amorphous Pb41Ta40Al19 oxide | ML-r2SCAN+rVV10 (remark: a learned potential made the glass) | volumetric mass density: 7.41 g/cm³
75HfO<sub>2</sub>–25TiO<sub>2</sub> glass (mol%) | ML-r2SCAN+rVV10 (remark: a learned potential made the glass) | volumetric mass density: 8.24 g/cm³
43.1In<sub>2</sub>O<sub>3</sub>–29.3Li<sub>2</sub>O–27.6SnO<sub>2</sub> glass (mol%) | ML-r2SCAN+rVV10 (remark: a learned potential made the glass) | volumetric mass density: 5.89 g/cm³
55.7Ta<sub>2</sub>O<sub>5</sub>–33P<sub>2</sub>O<sub>5</sub>–11.3GeO<sub>2</sub> glass (mol%) | ML-r2SCAN+rVV10 (remark: a learned potential made the glass) | volumetric mass density: 5.49 g/cm³
amorphous Nb65La35 oxide | ML-r2SCAN+rVV10 (remark: a learned potential made the glass) | volumetric mass density: 5.20 g/cm³
63ZnO–33HfO<sub>2</sub>–4SnO<sub>2</sub> glass (mol%) | ML-r2SCAN+rVV10 (remark: a learned potential made the glass) | volumetric mass density: 7.23 g/cm³
Ni<sub>74</sub>B<sub>14</sub>C<sub>12</sub> glass | ML-r²SCAN (remark: a learned potential made the glass) | volumetric mass density: 8.19 g/cm³
72.4Ta<sub>2</sub>O<sub>5</sub>–27.6TiO<sub>2</sub> glass (mol%) | ML-r2SCAN+rVV10 (remark: a learned potential made the glass) | volumetric mass density: 7.07 g/cm³